These calculated values have been blurred a little, so none is exact.

Approximate DFT (r2SCAN) predicts the energy barrier for migration within the (0 0 1) plane for As migration by the interstitial mechanism in La2O3 (P-3m1, hexagonal, charge +3) (remark: The lowest form's or the saddle's largest moves, in the smaller cell and then in HSE06, add up to over 0.8 Å, so HSE06's value is less sure) to be about 2.6 eV.
In approximate hybrid DFT (HSE06), the pair binding energy for neutral defects (isolated defects minus complex) associated with C incorporated on the Ga sublattice paired with a F interstitial in wurtzite GaN (P6_3mc) (remark: C_Ga–F_i can rearrange into a lower defect; F_i can rearrange into a lower defect) is about 4.1 eV.
[approximate DFT (r2SCAN)] The energy barrier for migration within the (0 0 1) plane for diffusion of interstitial Al in La2O3 (P-3m1, hexagonal, q=+1) (remark: The lowest form's or the saddle's largest moves, in the smaller cell and then in HSE06, add up to over 0.8 Å, so HSE06's value is less sure) is about 1.2 eV.
Note on Al0.0625Ga0.9375P/AlP on AlP(001): barrier height for holes going from Al0.0625Ga0.9375P to AlP with approximate HSE06 + spin-orbit coupling is about 0.60 eV.
Q: What is the approximate LDA (Quantum ESPRESSO, on a learned potential's structure) segregation energy per defect for the (10-12) ruthenium grain boundary containing an interstitial carbon impurity in cavity 1? A: about 0.2 eV.
The approximate hybrid DFT (HSE06) functional places the migration energy along [0 1 0] for Hf migration by the vacancy mechanism in Al2O3 (C2/m, θ-phase, on Al's site, paired with a vacancy of Al, charge -2) at about 2.69 eV.
Density functional theory with approximate DFT (r2SCAN) puts the metastable (2+/+) CTL above the VBM for In incorporated on the Cd sublattice paired with a vacancy on the Te sublattice in cubic CdTe at 0.07 eV.
In approximate hybrid DFT (HSE06), the migration energy along [0 0 1] associated with diffusion of interstitial Ni in ZrSiO4 (I4_1/amd, zircon-type, q=+2, unpaired electrons: 2) is 1.09 eV.
The predicted 3D migration barrier for diffusion of interstitial P in GaSb (F-43m, zinc-blende, q=-1) (remark: The final single points moved r2SCAN's barrier by +0.25 eV, so it depends on the k-points, or on which electronic state a run finds), using approximate DFT (r2SCAN), is about 0.71 eV.
Question: For diffusion of interstitial vanadium in WSe2 (P6_3/mmc, bulk 2H, q=+2, unpaired electrons: 3) (remark: r2SCAN's barrier changed by -0.15 eV from the smaller supercell to the larger, so it may not be converged in the cell's size; In r2SCAN, at the lowest form or the saddle, the supercell's whole layers have slid past each other by 0.3 Å, which one atom in a real crystal can't cause, so the real barrier may differ), what is the energy barrier for migration within the (0 0 1) plane in approximate hybrid DFT (HSE06)? Answer: about 1.63 eV.
What does approximate dielectric-dependent hybrid + spin-orbit coupling give for the barrier height for holes going from PbHf0.75Ge0.25O3 to BaTiO3 of the PbHfxGe1−xO3 (x = 0.75)/BaTiO3 interface, strained to KTa0.75Nb0.25O3 (001)? about 0.31 eV.
Entry for Mn migration by the interstitial mechanism in Ga2O3 (C2/m, β-phase, charge +3, unpaired electrons: 4): approximate DFT (r2SCAN) upper bound on the 3D migration barrier = 1.42 eV.
Based on approximate hybrid DFT (HSE06), the (2+/+) CTL above the VBM for Ti incorporated on the Si sublattice paired with a N interstitial in 4H-SiC (P6_3mc) (remark: Ti_Si–N_i can rearrange into a lower defect) is estimated at about 0.2 eV.
